Machine-learning estimates, not calculations

{"formula": "corundum-type indium oxide (011̄2) covered by titanium aluminide (101)", "xc": "estimated r2SCAN+rVV10", "remark": "this method failed a lab check: a work of adhesion's change between two substrates", "interfacial cleavage energy [J m-2]": 3.21}
{"formula": "titanium trisulfide (001) (P2₁/m) with a gold(110) (Fm3̄m) overlayer", "xc": "estimated r2SCAN+rVV10", "remark": "this method failed a lab check: work of separation", "work of separation (WoS) [J m-2]": 0.78}
{"formula": "molybdenum disulfide (0001) (R3m) with a Pd₃S(001) (Cmcm) overlayer", "xc": "estimated r2SCAN+rVV10", "remark": "this method failed a lab check: work of separation", "work of separation (WoS) [J m-2]": 1.04}
{"formula": "P6/mmm ScB2(0001) on I4/mmm NbGa3(112)", "xc": "estimated r2SCAN+rVV10", "work of separation (WoS) [J m-2]": 4.07}
{"formula": "PtSn₂(111) (Fm3̄m) with a copper diselenide (001) (Pnnm) overlayer", "xc": "estimated r2SCAN+rVV10", "work of separation (WoS) [J m-2]": 1.07}
{"formula": "tantalum diantimonide (201̄) (C2/m) with a gold(100) (Fm3̄m) overlayer", "xc": "estimated r2SCAN+rVV10", "work of separation (WoS) [J m-2]": 1.73}
{"formula": "B-terminated molybdenum diboride (0001) covered by gold(001)", "xc": "estimated r2SCAN+rVV10", "remark": "this method has passed no lab check, and failed one on pairs that react", "interfacial cleavage energy [J m-2]": 2.44}
{"formula": "Ag₃Sn(001) (Pmmn) with a MnGa(001) (P4/mmm) overlayer", "xc": "estimated r2SCAN+rVV10", "work of separation (WoS) [J m-2]": 2.45}
{"formula": "Fm-3m Co2FeAl(110) on F-43m ErAuSn(110)", "xc": "estimated r2SCAN+rVV10", "remark": "this method failed a lab check: work of separation", "work of separation (WoS) [J m-2]": 2.92}
{"formula": "discandium carbide (0001) (P3̄m1) with a Sb₂Te(0001) (P3̄m1) overlayer", "xc": "estimated r2SCAN+rVV10", "work of separation (WoS) [J m-2]": 1.95}
{"formula": "lead(100) (Fm3̄m) with a molybdenum digermanide (101) (Pnma) overlayer", "xc": "estimated r2SCAN+rVV10", "work of separation (WoS) [J m-2]": 1.65}
{"formula": "hafnium nitride (110) covered by palladium(001)", "xc": "estimated r2SCAN+rVV10", "remark": "this method has passed no lab check, and failed one on pairs that react", "interfacial cleavage energy [J m-2]": 4.66}
{"formula": "I4/mmm ZrAl3(101) on Cmcm Pd3S(111)", "xc": "estimated r2SCAN+rVV10", "work of separation (WoS) [J m-2]": 4.42}
{"formula": "I-43m Pd16S7(110) on Pm-3m NdCd(110)", "xc": "estimated r2SCAN+rVV10", "work of separation (WoS) [J m-2]": 3.34}
{"formula": "TaRu(111) (P4/mmm) with a HfMo₂(100) (Fd3̄m) overlayer", "xc": "estimated r2SCAN+rVV10", "work of separation (WoS) [J m-2]": 5.2}
{"formula": "molybdenum dioxide (001) (P4₂/mnm) with a nickel monosilicide (001) (Pnma) overlayer", "xc": "estimated r2SCAN+rVV10", "work of separation (WoS) [J m-2]": 2.47}